Estimated by a model fitted to DFT

formula & method & remark & work of separation W$_{sep}$ [J/m²] \\
\hline
Ir(111) on PdSi(011) (MnP structure) & ML-estimated r2SCAN+rVV10 & this method has passed no lab check, and failed one on pairs that react & 3.72 \\
R-3m HgIn(01-12) on P3121 GaPO4(10-10) & ML-estimated r2SCAN+rVV10 & this method failed a lab check: work of separation & 0.74 \\
AgScO$_{2}$ (0001) [R-3m] with a MoSe$_{2}$ (0001) [P6$_{3}$/mmc] overlayer & ML-estimated r2SCAN+rVV10 & - & 0.96 \\
P63/mmc Sm(0001) on P-6m2 MoP(10-10) & ML-estimated r2SCAN+rVV10 & - & 3.51 \\
LaAlO$_{3}$ (10-14) [R-3c] with a NdPt$_{2}$ (110) [Fd-3m] overlayer & ML-estimated r2SCAN+rVV10 & this method failed a lab check: work of separation & 2.14 \\
cubic potassium hexachloroplatinate (100) with a rock-salt holmium nitride (100) overlayer & ML-estimated r2SCAN+rVV10 & - & 0.38 \\
Na (110) [Im-3m] with a ZrB$_{2}$ (0001) [P6/mmm] overlayer & ML-estimated r2SCAN+rVV10 & - & 1.98 \\
BaI$_{2}$ (100) [Pnma] with a SrTe (100) [Fm-3m] overlayer & ML-estimated r2SCAN+rVV10 & - & 0.37 \\
Ir$_{2}$P (100) [Fm-3m] with a NbGa$_{3}$ (001) [I4/mmm] overlayer & ML-estimated r2SCAN+rVV10 & - & 5.93 \\
Co (0001) [P6$_{3}$/mmc] with a VB (111) [Cmcm] overlayer & ML-estimated r2SCAN+rVV10 & - & 4.95 \\
NiO (100) [Fm-3m] with a GaF$_{3}$ (10-14) [R-3c] overlayer & ML-estimated r2SCAN+rVV10 & - & 0.93 \\
BeS (100) [F-43m] with a V$_{2}$C (110) [Pbcn] overlayer & ML-estimated r2SCAN+rVV10 & this method failed a lab check: work of separation & 2.71 \\
Cu$_{2}$CdGeSe$_{4}$ (001) [I-42m] with a MgAl$_{2}$C$_{2}$ (0001) [P-3m1] overlayer & ML-estimated r2SCAN+rVV10 & - & 0.92 \\
Bi$_{4}$Se$_{3}$ (0001) [R-3m] with a Pr (0001) [P6$_{3}$/mmc] overlayer & ML-estimated r2SCAN+rVV10 & - & 2.14 \\
SeO$_{2}$ (100) [P4$_{2}$/mbc] with a NbGe$_{2}$ (0001) [P6$_{2}$22] overlayer & ML-estimated r2SCAN+rVV10 & this method failed a lab check: work of separation & 1.21 \\
LiBr (100) [Fm-3m] with a Ta$_{2}$AlC (0001) [P6$_{3}$/mmc] overlayer & ML-estimated r2SCAN+rVV10 & this method failed a lab check: work of separation & 0.6 \\
Fm-3m YH2(111) on P3121 GaAsO4(0001) & ML-estimated r2SCAN+rVV10 & this method failed a lab check: work of separation & 2.14 \\
PtS$_{2}$ (0001) [P-3m1] with a RbDyO$_{2}$ (0001) [R-3m] overlayer & ML-estimated r2SCAN+rVV10 & - & 0.45 \\
NbGe$_{2}$ (10-10) [P6$_{2}$22] with a NbRh$_{3}$ (110) [Pm-3m] overlayer & ML-estimated r2SCAN+rVV10 & - & 4.38 \\
F-43m ScNiBi(100) on I4/mmm Ca4As2O(001) & ML-estimated r2SCAN+rVV10 & - & 1.63 \\
CuZn (110) coating on MgTiO$_{3}$ (10−14) & ML-estimated r2SCAN+rVV10 & this method failed a lab check: a work of adhesion's change between two substrates & 0.89 \\
P-6m2 LiPd(0001) on Pnnm CrB4(001) & ML-estimated r2SCAN+rVV10 & - & 3.43 \\
R-3m Pt3Te4(0001) on I222 Ag2BaSnS4(010) & ML-estimated r2SCAN+rVV10 & this method failed a lab check: work of separation & 0.34 \\
ZnTe (110) [F-43m] with a NbO (100) [Pm-3m] overlayer & ML-estimated r2SCAN+rVV10 & this method failed a lab check: work of separation & 1.59 \\